crystal, space group, system, functional, remark, formation energy with Fermi level in mid gap [eV]
monoclinic Al2Ca3P4, C2/c, "point defect P_i, in the growth that favours it most", ML-r2SCAN with HSE06 band edges, further charges may be stable, 1.34